melt-quenched amorphous SiTeSe (atomic ratio Si:Te:Se = 47:20:33) by ML-r2SCAN+rVV10 (remark: a learned potential made the glass) → Young's modulus E 25.8 GPa
melt-quenched amorphous SiTeSeS (atomic ratio Si:Te:Se:S = 12:36:15:37) by ML-r2SCAN+rVV10 (remark: a learned potential made the glass) → Young's modulus E 15.4 GPa
melt-quenched amorphous NbSiAsSb (atomic ratio Nb:Si:As:Sb = 43:15:34:8) by ML-r2SCAN+rVV10 (remark: a learned potential made the glass) → Young's modulus E 109 GPa
amorphous Zr58Co42 oxide by ML-r2SCAN+rVV10 (remark: a learned potential made the glass) → Young's modulus E 126 GPa
melt-quenched amorphous Hf29.9Si2.3Al1.3O66.4 by ML-r2SCAN+rVV10 (remark: a learned potential made the glass) → Young's modulus E 146 GPa
melt-quenched amorphous AsPSe (atomic ratio As:P:Se = 8:17:75) by ML-r2SCAN+rVV10 (remark: a learned potential made the glass) → Young's modulus E 13.9 GPa
amorphous B46Si19H19C16 at 1.909 g/cm³ by ML-r2SCAN+rVV10 (remark: a learned potential made the glass) → Young's modulus E 122 GPa
amorphous Zr93Al7 oxynitride with 50% N by ML-r2SCAN+rVV10 (remark: a learned potential made the glass) → Young's modulus E 152 GPa